# Approximate values from a learned model for real and hypothetical materials (not calculations)

According to ML-r2SCAN+rVV10 with HSE06 band edges, a substitutional oxygen impurity at the selenium site in As4(P2Se6)3 (P21/c) (at the defect's most favorable μ limit) (remark: further charges may be stable) has a ΔE_f(q = +1) with the Fermi energy at the VBM of 0.39 eV.

At the ML-r2SCAN+rVV10 with HSE06 band edges level, thallium on the arsenic site in TlCdAsSe3 (Pmn21) (at the defect's most favorable μ limit) (remark: further charges may be stable) shows a ΔE_f(q = +1) with the Fermi energy at the VBM of 0.85 eV.

At the ML-r2SCAN with HSE06 band edges level, the hydrogen interstitial in rocksalt-derived Mg2NbN3 (C2/m) (at the defect's most favorable μ limit) (remark: further charges may be stable) shows a ΔE_f(q = +1) with the Fermi energy at the VBM of -0.14 eV.

According to ML-r2SCAN with HSE06 band edges, a vacant tellurium site in ullmannite-type IrBiTe (at the defect's most favorable μ limit) (remark: further charges may be stable) has a ΔE_f(q = +1) with the Fermi energy at the VBM of 2.81 eV.

At the ML-r2SCAN with HSE06 band edges level, a substitutional chlorine impurity at the oxygen site in Ca2MgO3 (P-3m1) (at the defect's most favorable μ limit) (remark: further charges may be stable) shows a ΔE_f(q = +1) with the Fermi energy at the VBM of -2.22 eV.

At the ML-r2SCAN+rVV10 with HSE06 band edges level, Dy on Ge's site in GeSeS (P21/c) (in the growth that favours it most) (remark: further charges may be stable) shows a ΔE_f(q = +1) with the Fermi energy at the VBM of 1.63 eV.

According to ML-r2SCAN with HSE06 band edges, a phosphorus self-interstitial in zircon-type HoPO4 (at the defect's most favorable μ limit) (remark: further charges may be stable) has a ΔE_f(q = +1) with the Fermi energy at the VBM of 2.58 eV.

At the ML-r2SCAN+rVV10 with HSE06 band edges level, a substitutional chlorine impurity at the sulfur site in TeS2 (P21) (at the defect's most favorable μ limit) (remark: further charges may be stable) shows a ΔE_f(q = +1) with the Fermi energy at the VBM of 0.08 eV.

According to ML-r2SCAN+rVV10 with HSE06 band edges, a substitutional fluorine impurity at the selenium site in Ge4Se9 (Pca21) (at the defect's most favorable μ limit) (remark: further charges may be stable) has a ΔE_f(q = +1) with the Fermi energy at the VBM of 0.35 eV.

At the ML-r2SCAN with HSE06 band edges level, a substitutional nitrogen impurity at the oxygen site in Cs2MoO2(As2O7) (Pmmn) (at the defect's most favorable μ limit) (remark: further charges may be stable) shows a ΔE_f(q = +1) with the Fermi energy at the VBM of 2.79 eV.

At the ML-r2SCAN+rVV10 with HSE06 band edges level, a substitutional nitrogen impurity at the selenium site in BaSe2 (C2/c) (at the defect's most favorable μ limit) (remark: further charges may be stable) shows a ΔE_f(q = +1) with the Fermi energy at the VBM of 3.53 eV.

At the ML-r2SCAN with HSE06 band edges level, Al vacancy in AlTaO4 (P2/c) (in the growth that favours it most) (remark: further charges may be stable) shows a ΔE_f(q = +1) with the Fermi energy at the VBM of 4.97 eV.

According to ML-r2SCAN with HSE06 band edges, a substitutional aluminum impurity at the titanium site in TiO2 (I41/amd) (at the defect's most favorable μ limit) (remark: further charges may be stable) has a ΔE_f(q = +1) with the Fermi energy at the VBM of 1.09 eV.

At the ML-r2SCAN+rVV10 with HSE06 band edges level, a substitutional tin impurity at the indium site in Bi4In2Te9 (P-3c1) (at the defect's most favorable μ limit) (remark: further charges may be stable) shows a ΔE_f(q = +1) with the Fermi energy at the VBM of -0.16 eV.

At the ML-r2SCAN with HSE06 band edges level, a substitutional oxygen impurity at the fluorine site in CaAlF5 (C2/c) (at the defect's most favorable μ limit) (remark: further charges may be stable) shows a ΔE_f(q = +1) with the Fermi energy at the VBM of 0.36 eV.

At the ML-r2SCAN with HSE06 band edges level, a substitutional zirconium impurity at the indium site in In2GeS4 (Pnma) (at the defect's most favorable μ limit) (remark: further charges may be stable) shows a ΔE_f(q = +1) with the Fermi energy at the VBM of -0.24 eV.

According to ML-r2SCAN+rVV10 with HSE06 band edges, a vacant phosphorus site in SnP4Te7 (P-3m1) (at the defect's most favorable μ limit) (remark: further charges may be stable) has a ΔE_f(q = +1) with the Fermi energy at the VBM of 0.45 eV.

At the ML-r2SCAN with HSE06 band edges level, a substitutional chlorine impurity at the sulfur site in Cd4OS3 (Pmn21) (at the defect's most favorable μ limit) (remark: further charges may be stable) shows a ΔE_f(q = +1) with the Fermi energy at the VBM of -1.48 eV.

According to ML-r2SCAN with HSE06 band edges, a vacant oxygen site in Mg2MoO4 (C2/c) (at the defect's most favorable μ limit) (remark: further charges may be stable) has a ΔE_f(q = +1) with the Fermi energy at the VBM of 1.02 eV.

According to ML-r2SCAN+rVV10 with HSE06 band edges, B vacancy in Na3BAs2 (C2/c) (in the growth that favours it most) (remark: further charges may be stable) has a ΔE_f(q = +1) with the Fermi energy at the VBM of 0.42 eV.

At the ML-r2SCAN with HSE06 band edges level, barium on the zinc site in BaZn2(BiO4)2 (P21/c) (at the defect's most favorable μ limit) (remark: further charges may be stable) shows a ΔE_f(q = +1) with the Fermi energy at the VBM of 1.44 eV.

At the ML-r2SCAN with HSE06 band edges level, Sn on V's site in Cu2V2SeS3 (C2) (in the growth that favours it most) (remark: further charges may be stable) shows a ΔE_f(q = +1) with the Fermi energy at the VBM of 1.09 eV.

According to ML-r2SCAN with HSE06 band edges, a substitutional nickel impurity at the magnesium site in BaMgO2 (Cmcm) (at the defect's most favorable μ limit) (remark: further charges may be stable) has a ΔE_f(q = +1) with the Fermi energy at the VBM of -1.34 eV.

At the ML-r2SCAN+rVV10 with HSE06 band edges level, tellurium on the antimony site in SrBiSbTe (R3m) (at the defect's most favorable μ limit) (remark: further charges may be stable) shows a ΔE_f(q = +1) with the Fermi energy at the VBM of 0.26 eV.